Estimated by a model fitted to DFT

Task: estimate the ML-estimated r2SCAN result for Al(Zr) diffusing via V(Zr) in charge state -5 in monoclinic ZrO2.
Answer: rate-limiting migration barrier 2.2 eV

Task: estimate the ML-estimated HSE06 result for interstitial vanadium diffusion in monoclinic hafnium oxide (space group P2_1/c) (charge state +2).
Answer: migration barrier 2.99 eV

Task: estimate the ML-estimated HSE06 result for In on Si's site next to P on C's site in 4H-SiC.
Answer: stabilization energy of the pair in In_Si(-1) + P_C(+1) → In_Si–P_C(0) 0.38 eV

Q: What does ML-HSE06 give for a nearest-neighbor pair of a N vacancy and a W_Ga substitution in wurtzite GaN (space group P63mc)?
A: The neutral binding energy is 2.28 eV.